Estimates from a network trained on simulations for real and hypothetical materials.

| Formula | Symmetry | Method | Ionization potential (IP) [eV] |
|---|---|---|---|
| BiNb<sub>29</sub>N<sub>50</sub>(110) slab | No. 38 | ML-r²SCAN | 5.3 |